Approximate values: calculated results with some random noise added.

Property: segregation energy per defect; system: W Σ3(112) with H_i at GB site 1 and Si_W at the roomy GB site; approximate HSE06 (Ansatz, on a learned potential's structure, coarse mesh) value: -0.14 eV.
Within the approximate r²SCAN with hybrid band edges approximation, the hole barrier for an a-GaO1.09N0.27/Ge gate stack (remark: a learned potential made the glass; this method failed its lab check) takes the value 2.43 eV.
Approximate r²SCAN+rVV10 with HSE06 band edges puts the hole barrier from the lower sheet into the upper for WSSe on GaTe (remark: this method failed a lab check: barrier for holes) at about -0.42 eV.
The approximate r2SCAN meta-GGA activation energy of diffusion for the rhenium–vacancy pair moving on the cobalt sublattice in hcp Co is 2.55 eV.
For K migration by the interstitial mechanism in InGaZnO4 (P2/m, ordered crystalline, charge +1) (remark: r2SCAN's barrier changed by -0.36 eV from the smaller supercell to the larger, so it may not be converged in the cell's size; In r2SCAN a form with the displaced host atom further from the guest, or the host further rearranged, lies up to 0.2 eV below the lowest compact form), the approximate r2SCAN meta-GGA upper bound on the migration barrier (in all three dimensions) is about 2.11 eV.
The approximate r2SCAN meta-GGA result for the segregation energy at the deepest site of Rh dissolved in Au at 550 K is about -0.29 eV.
As for Ti on Hf's site next to a vacancy of Si in HfSiO4 (I41/amd) (remark: the host may rearrange around Ti_Hf–v_Si(-5); Ti_Hf–v_Si(-5) may not be converged; Ti_Hf–v_Si can rearrange into a lower defect; v_Si(-4) may not be converged; v_Si can rearrange into a lower defect), the binding energy (positive if they attract) (Ti_Hf(-1) + v_Si(-4) → Ti_Hf–v_Si(-5)) with approximate PBE0 comes out at about -0.7 eV.
Note that the approximate HSE06 hybrid DFT binding energy (positive if they attract) (between neutral defects) for B on C's site next to interstitial H in 3C-SiC (F-43m) is 3.32 eV.
We report the approximate r2SCAN meta-GGA upper bound on the migration barrier (within the (0 0 1) plane) for migration of the antimony interstitial in rutile GeO2 (q = +5) as about 2.46 eV.
